Machine-learning estimates, not calculations

Formula	Symmetry	System	Theory	Remark	Result
zinc-blende BAs	-	nearest-neighbor pair of silicon on the arsenic site and silver at a boron site	surrogate HSE06	-	complex binding energy for total charge +1 1.07 eV
HfO2	Pca21	Fe interstitial beside F substituting for O	ML-HSE06	-	binding energy with the Fermi level at mid-gap -0.13 eV
4H-SiC	-	1NN complex of Al on the C sublattice with the O_i defect	surrogate HSE06	-	binding energy evaluated at the valence band's top 2.04 eV
In2O3	Ia-3	I_O + V_O complex, q = +1, bixbyite	estimated HSE06	-	kinetic barrier to long-range diffusion 3.06 eV
wurtzite BeO	P63mc	complex of P substituting for O and a Sc atom occupying a Be site	estimated HSE06	-	energy released by the reaction P_O(+2) + Sc_Be(+1) → P_O–Sc_Be(+3) 0.08 eV
wurtzite GaN	-	barium substituting for gallium next to substitutional copper on the gallium sublattice	surrogate HSE06	shallow levels aren't counted	location of ε(+1/0) above the valence band edge 0.49 eV
alpha-quartz SiO2	P3221	first-neighbour pair formed by interstitial Li and the Be-on-Si substitution	ML-estimated HSE06	-	binding energy of the pair in charge state +1 0.65 eV
HfZrO4	Pc	Al_int carrying total charge +1, ordered ferroelectric	ML-estimated r2SCAN	-	long-range migration barrier 1.87 eV
wurtzite AlN	-	Ge on the Al site next to La at an Al site	estimated HSE06	shallow levels aren't counted	thermodynamic +1/-1 level above the valence band 4.61 eV
zinc-blende InP	F-43m	nearest-neighbor pair of a missing P atom and As substituting for In	ML-HSE06	-	binding energy of the complex formed via As_In(0) + v_P(-1) → As_In–v_P(-1) 1.08 eV
tetragonal SnO	-	interstitial H and the Ti_Sn substitutional defect side by side	estimated HSE06	-	charge-conserving binding energy for Ti_Sn(0) + H_i(+1) → Ti_Sn–H_i(+1) 0.13 eV
monoclinic ZrO2	-	complex of a La_Zr substitution and an extra, interstitial oxygen atom	ML-HSE06	-	binding energy with the Fermi level at the conduction band's bottom 0.16 eV
GaSb	F-43m	interstitial Br atoms carrying total charge -1, zinc-blende	surrogate r2SCAN	-	diffusion barrier 0.98 eV
rhombohedral YOF	-	interstitial W atom, q = +6	estimated r2SCAN	-	activation energy for migration 2.47 eV
rutile TiO2	-	single H interstitial adjacent to Ca on the Ti sublattice	ML-estimated HSE06	-	binding energy (positive if they attract) (Ca_Ti(0) + H_i(+1) → Ca_Ti–H_i(+1)) 0.21 eV
InGaZnO4	P2/m	La_Ga-Ti_Zn complex, an ordered alloy	estimated HSE06	-	binding energy (positive if they attract) (La_Ga(0) + Ti_Zn(+2) → La_Ga–Ti_Zn(+2)) 0.16 eV
wurtzite ZnO	-	Fe_Zn-Si_O pair	ML-estimated HSE06	shallow levels aren't counted	transition level above valence band (+2/+1) 0.77 eV
β-Ga2O3	-	single Ta atom replacing Ga with the Cu_i defect as its nearest neighbour	estimated HSE06	shallow levels aren't counted	energy of the +3/+2 transition above the valence band top 2.92 eV
zinc-blende GaAs	F-43m	complex of lithium replacing a gallium atom and phosphorus substituting for arsenic	ML-HSE06	-	binding energy (positive if they attract) (between neutral defects) 0.41 eV
BN	P63/mmc	I_N–V_N pair [+1], hexagonal	ML-estimated r2SCAN	-	hopping barrier for long-range diffusion 5.67 eV
Si2N2O	Cmc21	interstitial As with charge +3, orthorhombic	ML-predicted r2SCAN	-	migration barrier 0.95 eV
Y2O3	-	Na_Y bound to a nearest-neighbour Y vacancy in charge state -5, bixbyite	estimated HSE06	-	activation energy for migration 2.31 eV
β-Si3N4	P63/m	Ga on Si's site next to O on N's site	ML-estimated HSE06	-	pair binding energy at total charge 0 1.26 eV
C	-	0 state of vacancy-assisted Pt on C sites (with V_C), diamond-cubic	estimated r2SCAN	-	kinetic barrier to long-range diffusion 8.86 eV
GaP	F-43m	migration of interstitial sulfur, zinc-blende, charge 0	surrogate r2SCAN	-	migration enthalpy 1.01 eV
hexagonal La2O3	-	complex of bromine replacing an oxygen atom and molybdenum in place of one lanthanum atom	estimated HSE06	-	fixed-charge binding energy (q = 0) 1.1 eV
tetragonal SrTiO3	-	Mo-on-Sr substitution as a nearest neighbour of Ta at a site normally held by Sr	estimated HSE06	shallow levels aren't counted	transition level above valence band (+7/+6) 1.2 eV
zinc-blende CdTe	-	arsenic at a tellurium site paired with phosphorus at a tellurium site	estimated HSE06	-	binding energy (positive if they attract) (As_Te(-1) + P_Te(-1) → As_Te–P_Te(-2)) -0.16 eV
c-Si	-	nearest-neighbour configuration of the Zn-on-Si substitution and Sb on the Si sublattice	ML-predicted HSE06	-	binding energy for E_F pinned at the conduction band's bottom 1.2 eV
diamond-cubic Ge	-	Br_Ge substitutional defect paired with Si occupying one Ge site at nearest-neighbour distance	ML-estimated HSE06	shallow levels aren't counted	transition level above valence band (+2/+1) 0.2 eV
alpha-Al2O3	-	first-neighbour pair formed by the P_O substitutional defect and one Al atom in an interstitial position	surrogate HSE06	shallow levels aren't counted	thermodynamic 0/-2 level above the valence band 8.07 eV
ZrSiO4	-	interstitial Fe, q = +2, zircon-type	ML-r2SCAN	-	migration barrier 0.48 eV